A fitted model's guesses for known or invented materials (not calculations).

Crystal	Symmetry	System	Method	Remark	Result
BaSc₂F₈	C2	-	ML-r2SCAN+rVV10	-	electron effective mass 13.3 electron masses
CaSnScFe₂	I-4m2	-	ML-r²SCAN	-	bulk modulus 65 GPa
La₂MgGeO₆	P2₁/c	Mg-on-La antisite defect, Δμ at the growth limit of lowest defect ΔHf	ML-r2SCAN with HSE06 band edges	further charges may be stable	formation energy with Fermi level in mid gap 0.87 eV
Mg9GaO8	P-3m1	-	ML-r²SCAN	without LO-TO splitting	highest zone-center phonon 622 cm⁻¹